Estimated by a model fitted to DFT

monoclinic hafnium(IV) oxide, Be-Ca pair (Beᵢ–Ca_Hf) by ML-estimated hybrid DFT (HSE06) -> binding energy E_b (Ca_Hf[0] + Beᵢ[2+] ⇌ (Ca_Hf–Beᵢ)[2+], > 0 is attractive) 0.34 eV
4H-carborundum, Cr-vacancy pair (Crᵢ–V_Si) by ML-hybrid DFT (HSE06) (remark: shallow levels aren't counted) -> (2−/1−) double acceptor level above the valence band 2.33 eV
α-aluminum(III) oxide (R3̄c), F-Sn pair (Fᵢ–Sn_Al) by ML-estimated hybrid DFT (HSE06) -> binding energy E_b (neutral pair from neutral constituents, > 0 is attractive) 4.87 eV
zinc-blende SiGe, defect pair of Ge-site vanadium and Si-site Se, atomically ordered alloy by surrogate hybrid DFT (HSE06) (remark: shallow levels aren't counted) -> (1−/0) acceptor level above the valence band 1.04 eV
aluminium nitride (P6₃mc), Oᵢ diffusion, wurtzite, +2 charge state by estimated hybrid DFT (HSE06) -> migration barrier 2.39 eV
elemental silicon (Fd3̄m), migration of the B_Si–V_Si pair, diamond-cubic, +1 charge state by surrogate DFT (r2SCAN) -> migration barrier 2.2 eV
β-gallium sesquioxide (C2/m), O-Y pair (Oᵢ–Y_Ga) by estimated hybrid DFT (HSE06) -> binding energy E_b (Y_Ga[0] + Oᵢ[1+] ⇌ (Y_Ga–Oᵢ)[1+], > 0 is attractive) 0.37 eV
SiO2 (P3221), Se migration by the interstitial mechanism, α-quartz, charge +1 by ML-DFT (r2SCAN) -> migration barrier 0.6 eV